Machine-learning estimates, not calculations

- 4H-SiC (P63mc), Cr_i-O_i complex: ML-HSE06 (remark: shallow levels aren't counted) ε(0/-1) above the valence band maximum 2.37 eV
- monoclinic HfO2 (P21/c), Zr on Hf's site next to interstitial Fe: ML-predicted HSE06 fixed-charge binding energy for Zr_Hf(0) + Fe_i(-1) → Zr_Hf–Fe_i(-1) 0.23 eV